Machine-learning estimates, not calculations

With surrogate hybrid DFT (HSE06), we obtain for Be on Hf's site next to a vacancy of Hf in monoclinic HfO2 [P21/c] a binding energy (positive if they attract) (Be_Hf(-2) + v_Hf(-3) → Be_Hf–v_Hf(-5)) of 0.03 eV.